Machine-learning estimates, not calculations

α-Al2O3 (R-3c), C_i defect directly beside Y substituting for Al
functional: estimated HSE06
remark: shallow levels aren't counted
transition level below conduction band (+2/+1): 5.6 eV

HfZrO4, diffusing Cd interstitials [0], ordered ferroelectric
functional: ML-estimated r2SCAN
activation energy for migration: 1.37 eV

2H-MoS2 (P63/mmc), single Ag atom replacing Mo immediately neighbouring the S monovacancy
functional: ML-predicted HSE06
remark: shallow levels aren't counted
transition level above valence band (0/-1): 0.4 eV

InP, +1 state of Ru_int, zinc-blende
functional: ML-r2SCAN
long-range migration barrier: 0.92 eV